crystal  space group  system  theory  result
ZnMgTe2  P3m1  at 300 K  ML-r2SCAN+rVV10  lattice contribution to the thermal conductivity 10 W/m-K
TiPb2O6  Pnnm, orthorhombic  -  ML-r2SCAN shifted to the HSE06 gap  direct absorption edge (α = 10 μm⁻¹) 3.1 eV
GaHg2H4NF9  P4mm  -  ML-r2SCAN meta-GGA  density 5.3 g/cc
Sn2K2O3  R32, rhombohedral  -  ML-r2SCAN+rVV10  elastic constant C12 21 GPa